Estimates, from a fitted model

For each compound: ML-estimated Debye temperature [K]; ML-estimated bulk modulus [gigapascals]; ML-estimated formation energy [eV/atom]
KNiSb: 196 31.4 -0.34
DySi8Ni4: 522 149 -0.49
NbCuS2: 309 101 -0.95
Bi0.3Sn0.34Se0.66S0.7: 185 32.3 -0.40
BaCo13: 365 131 0.02
NbInNi2: 231 160 -0.25
SrCo0.88Ga0.12Ge: 255 50.1 -0.48
AlB2Mo5: 502 263 -0.37